Properties predicted by machine learning for materials that may not exist (not first-principles results)

Formula	Space group	Case	Theory	Remark	Result
film of Au(001) on BaO(001)	-	-	ML-r2SCAN+rVV10 with HSE06 band edges	-	n-type Schottky barrier height 2.3 eV
K24CuO13(O2)	P-1	-	ML-HSE06	-	estimated VBM–CBM gap 1.3 eV
SrBe2N2	No. 164	-	ML-r2SCAN	-	static dielectric constant κ 15
Cs4KNaFe2F12	No. 166	V(Na)^{0} center, Na-rich regime	ML-r2SCAN+U	-	formation energy 6.4 eV
Y4AgGe3As2(11-20) surface	No. 166	-	ML-r2SCAN	-	surface energy σ 1.0 J/m²
film of Os(0001) on LiF(110)	-	-	ML-r2SCAN+rVV10 with HSE06 band edges	-	n-type Schottky barrier height 6.3 eV
Zn0.0625Cd0.9375Se/Al0.5Ga0.5As0.375Sb0.625 on GaSb(001)	-	-	ML-HSE06 + SOC	this method failed a lab check	valence band offset (Zn0.0625Cd0.9375Se relative to Al0.5Ga0.5As0.375Sb0.625) -1.2 eV
Te-Ge-Ga glass (22 at.% Ge and 17 at.% Ga, balance Te)	-	-	ML-r2SCAN+D3	a learned potential made the glass	formation energy E_f -0.1 eV/atom
F-43m GaN(110) on I4/mmm Ba2SnO4(001)	-	-	ML-r2SCAN+rVV10	this method failed a lab check	ideal work of separation 1.1 J/m²
AlTaON glass (20.9 at.% Al, 15.1 at.% Ta, 53.8 at.% O and 10.2 at.% N)	-	-	ML-r2SCAN with HSE06's shift	a learned potential made the glass; this method failed a lab check	estimated optical band gap E_g from the Tauc plot 4.1 eV
Li2La2HfTi2O11	P-1	(010) surface	ML-r2SCAN	-	surface energy σ 0.9 J/m²
Sc in Al at 450 K	-	-	ML-r2SCAN	-	grain boundary segregation free energy -0.4 eV